These calculated values have been blurred a little, so none is exact.

Method: approximate DFT (r2SCAN); property: metastable trap level E<sub>t</sub> − E<sub>v</sub> (1-/2-); structure: a vacancy on the Y sublattice neighboring a Hf substitutional on Y in cubic Y<sub>2</sub>O<sub>3</sub> (Ia-3, No. 206); value: 0.62 eV.
The metastable trap level E<sub>t</sub> − E<sub>v</sub> (0/1-) for a Si substitutional on Hf neighboring a Mg substitutional on Hf in HfZrO<sub>4</sub> (Pc, No. 7, an ordered alloy) (remark: the host may rearrange around Mg_Hf–Si_Hf(0)), according to approximate hybrid DFT (HSE06), is about 1.09 eV.
Next is a vacancy on the N sublattice neighboring a Ti substitutional on Si in β-Si<sub>3</sub>N<sub>4</sub>, where approximate DFT (r2SCAN) puts the metastable trap level E<sub>t</sub> − E<sub>v</sub> (2+/1+) at about 0.2 eV.
The approximate hybrid DFT (HSE06) functional places the metastable trap level E<sub>t</sub> − E<sub>v</sub> (0/1-) for Hf on Zr's site next to N on O's site in monoclinic ZrO2 (P21/c) at 1.38 eV.
What does approximate hybrid DFT (HSE06) give for the metastable trap level E<sub>t</sub> − E<sub>v</sub> (4+/3+) of a vacancy on the O sublattice neighboring a C substitutional on O in monoclinic ZrO<sub>2</sub> (P2<sub>1</sub>/c, No. 14)? about 2.89 eV.
The metastable trap level E<sub>t</sub> − E<sub>v</sub> (0/1-) obtained with approximate hybrid DFT (HSE06) for Ge on Al's site next to Zn on Al's site in α-Al2O3 (R-3c) is 6.53 eV.
In this work, the metastable trap level E<sub>t</sub> − E<sub>v</sub> (4+/3+) for a Sr substitutional on Zr neighboring a N substitutional on O in monoclinic ZrO<sub>2</sub> (P2<sub>1</sub>/c, No. 14) at the approximate hybrid DFT (HSE06) level is 0.25 eV.
In this work, the metastable trap level E<sub>t</sub> − E<sub>v</sub> (0/1-) for a vacancy of O next to interstitial H in hexagonal La2O3 (P-3m1) (remark: the atom fills the vacancy) at the approximate hybrid DFT (HSE06) level is 4.9 eV.
Going by approximate hybrid DFT (HSE06), the metastable trap level E<sub>t</sub> − E<sub>v</sub> (4+/3+) for a Sc substitutional on Hf neighboring a S substitutional on O in m-HfO<sub>2</sub> (remark: a level of S_O–Sc_Hf may be missing) should be about 1.06 eV.
